Surrogate-model predictions for known or invented materials

* Mo2SeS3 [P3m1], Nb on Mo's site, in the growth that favours it most: ML-r2SCAN+rVV10 with HSE06 band edges (remark: further charges may be stable) formation energy for EF in the middle of the band gap -0.32 eV